* a-Ge0.09Sb0.18Se0.73: ML-r2SCAN with HSE06's shift (remark: a learned potential made the glass; this method failed a lab check) estimated Tauc gap energy ET 1.43 eV